Surrogate-model predictions

formula	case	functional	remark	+1/0 ionization level above the VBM [eV]
4H-SiC	1NN complex of Te on the Si sublattice with the Sn_Si substitutional defect	estimated HSE06	shallow levels aren't counted	2.31